A fitted model's guesses for known or invented materials

amorphous zirconium titanium silicon oxide (Ti/(Zr+Ti+Si) = 0.36, Si/(Zr+Ti+Si) = 0.1); ML-r2SCAN+rVV10 (remark: a learned potential made the glass); tensile modulus: 125 GPa
Hf₅MoRu₄(112) surface [P4/mmm]; ML-r2SCAN; work function φ: 4.0 eV
Si13Ge3C15 [P-43m], (210) surface; ML-r2SCAN; surface energy per unit area: 3.0 J/m2
P6₃mc ZnO (101̄0) on an I4/mmm Ba₂ZrS₄ (001) substrate; ML-r2SCAN+rVV10 (remark: this method failed a lab check); ideal work of separation: 1.0 J/m2
Ti7C5Bi4 [P-3m1]; ML-r2SCAN; modulus of rigidity (G): 37 GPa
BaMg2As2 [I4/mmm], interstitial Mg; ML-r2SCAN with HSE06 band edges (remark: further charges may be stable); ε(1+/0) − Ev: 1.3 eV
monolayer MoTe₂ covered by a-Zr₀.₆Ti₀.₄O₂; ML-r2SCAN with hybrid band edges (remark: a learned potential made the glass; this method failed a lab check); CBM of Zr₀.₆Ti₀.₄O₂ relative to MoTe₂: 0.6 eV
TaSi₈W₃ [Fmm2]; ML-r2SCAN+rVV10; modulus of rigidity (G): 168 GPa
zinc blende-structured BAs (110)/Pb (111) interface; ML-r2SCAN+rVV10 (remark: this method failed a lab check); ideal work of separation: 0.9 J/m2
La₂Mn₃Al(011̄5) surface [R3̄m]; ML-r2SCAN; work function φ: 3.1 eV
Rb₃CaMg₂F₉ [P3̄m1]; ML-r2SCAN; hole effective mass: 8 m₀
MgRuAs [Pnma]; ML-r2SCAN; modulus of rigidity (G): 52 GPa